Surrogate-model predictions

R3m MoS2(0001) on P42/mnm TiO2(101); ML-predicted r2SCAN+rVV10; work of separation 0.36 J/m²
Pm-3m NdCd(100) on R-3m CuRhO2(01-12); ML-predicted r2SCAN+rVV10 (remark: this method failed a lab check: work of separation); work of separation 3.57 J/m²
Pnma ZrPtGe(100) on I4/mcm Ta2Si(101); ML-predicted r2SCAN+rVV10; work of separation 3.69 J/m²
Y$_{3}$Ge$_{5}$(001) on a WN(10$\bar{1}$0) substrate; ML-predicted r2SCAN+rVV10; work of separation 1.16 J/m²
Ru(0001) on a RbAlF$_{4}$(100) substrate; ML-predicted r2SCAN+rVV10 (remark: this method failed a lab check: work of separation); work of separation 0.46 J/m²
LaOS(110) on a Sm$_{2}$O$_{2}$S(01$\bar{1}$1) substrate; ML-predicted r2SCAN+rVV10; work of separation 0.82 J/m²
F-43m GaAs(111)B on F-43m AlAs(111)A; ML-predicted r2SCAN+rVV10; work of separation 2.44 J/m²
R-3m La2GeI2(0001) on R-3m NaLuS2(10-14); ML-predicted r2SCAN+rVV10; work of separation 0.26 J/m²
Fm-3m Ag(110) on Cmcm TaB(010); ML-predicted r2SCAN+rVV10; work of separation 3 J/m²
HoTl(111) on a HfB$_{2}$(0001) substrate; ML-predicted r2SCAN+rVV10; work of separation 3.75 J/m²
TiW(100) [bcc (100)] on a MgSb$_{2}$O$_{6}$(100) substrate; ML-predicted r2SCAN+rVV10 (remark: this method failed a lab check: work of separation); work of separation 4.15 J/m²
Immm V3B4(110) on Fd-3m Si(100); ML-predicted r2SCAN+rVV10 (remark: this method failed a lab check: work of separation); work of separation 2.69 J/m²
TaS$_{3}$(10$\bar{1}$) on a RbHoS$_{2}$(10$\bar{1}$4) substrate; ML-predicted r2SCAN+rVV10 (remark: this method failed a lab check: work of separation); work of separation 0.31 J/m²
hexagonal ZnS(0001)A [4H polytype] on a GeSe(100) substrate; ML-predicted r2SCAN+rVV10; work of separation 0.27 J/m²
Al(001) on Ni2Si(210) (Co2Si structure); ML-predicted r2SCAN+rVV10 (remark: this method has passed no lab check, and failed one on pairs that react); work of separation 3.18 J/m²
Fm-3m CoSi2(110) on Fm-3m ZrO2(110); ML-predicted r2SCAN+rVV10 (remark: this method failed a lab check: work of separation); work of separation 1.75 J/m²
Ta$_{2}$C(10$\bar{1}$0) on a V$_{2}$C(010) substrate; ML-predicted r2SCAN+rVV10; work of separation 5.85 J/m²
ScGe(111) on a NdPt$_{2}$(110) substrate; ML-predicted r2SCAN+rVV10; work of separation 2.82 J/m²
SiTe$_{2}$(0001) on a BiO$_{2}$(111) substrate; ML-predicted r2SCAN+rVV10 (remark: this method failed a lab check: work of separation); work of separation 1.2 J/m²
Fm-3m NaF(100) on Fm-3m LiF(100); ML-predicted r2SCAN+rVV10; work of separation 0.29 J/m²
MnIr(110) on a Pt$_{3}$Ge$_{2}$(101) substrate; ML-predicted r2SCAN+rVV10; work of separation 3.41 J/m²
P4/nmm ZrS(001) on I-42m Cu2ZnGeS4(001); ML-predicted r2SCAN+rVV10 (remark: this method failed a lab check: work of separation); work of separation 1.09 J/m²
P4132 Mo3Al2C(110) on Im-3m Ta(110); ML-predicted r2SCAN+rVV10; work of separation 4.42 J/m²
HfB$_{2}$(0001) on a MoSi$_{2}$(001) substrate; ML-predicted r2SCAN+rVV10; work of separation 4.8 J/m²
P212121 ZnO2H2(001) on F-43m BeS(111)B; ML-predicted r2SCAN+rVV10; work of separation 1.26 J/m²
Tl(0001) on NaTaO3(010) (orthorhombic perovskite structure); ML-predicted r2SCAN+rVV10 (remark: this method failed a lab check: a work of adhesion's change between two substrates); work of separation 0.47 J/m²
YPt$_{2}$(110) on a Pt$_{3}$Ge(112) substrate; ML-predicted r2SCAN+rVV10; work of separation 4.12 J/m²
NiAl(110) in contact with LaScO$_{3}$(001) (orthorhombic perovskite type); ML-predicted r2SCAN+rVV10 (remark: this method failed a lab check: a work of adhesion's change between two substrates); work of separation 1.49 J/m²
TaC(100) on a MgF$_{2}$(110) substrate; ML-predicted r2SCAN+rVV10 (remark: this method failed a lab check: work of separation); work of separation 0.9 J/m²
Ni$_{2}$B(211) on a MgTe$_{2}$(100) substrate; ML-predicted r2SCAN+rVV10 (remark: this method failed a lab check: work of separation); work of separation 1.51 J/m²
Pd(111) in contact with HfN(001) (rock salt type); ML-predicted r2SCAN+rVV10 (remark: this method has passed no lab check, and failed one on pairs that react); work of separation 4.24 J/m²
TbHg(111) on a LaZn(110) substrate; ML-predicted r2SCAN+rVV10; work of separation 2.02 J/m²